W5PtC4 (space group P-6m2), Pt and W on each other's sites, charge: 0 / ML-r2SCAN meta-GGA / site-exchange energy for two neighboring atoms: 4.36 eV
Tl$_2$NiGeO$_5$ (space group P2$_1$) / ML-HSE06 hybrid DFT / high-frequency dielectric constant ε$_∞$: 5.09